Estimates, from a fitted model

# ML-estimated highest optical mode frequency [cm⁻¹]
CaGeN$_2$: 807
AgBi(PZr$_3$)$_2$: 361
Ba3InN3 (space group P63/m): 554
AsGa$_3$O$_{13}$Sr$_6$: 823
Rb2BeBr4: 453
Mn$_3$Cd$_{10}$Co$_2$Te$_{16}$: 205
Ni2SiS4: 533
ZrSiTe4: 391